Machine-learning estimates for known or invented materials (not calculations).

[ML-r2SCAN+rVV10] Fm-3m Ca(111) on Cmcm Nb2B3(010) (remark: this method failed a lab check): interface separation energy = 2.16 J/m^2
[ML-DFT-r2SCAN] stack with a mixed oxide of europium (75%) and calcium (25%) between amorphous SiO2 and amorphous HfO2 (remark: a learned potential made the glass; this method failed a lab check; the HfO2 is largely crystalline): change in threshold voltage = -0.537 V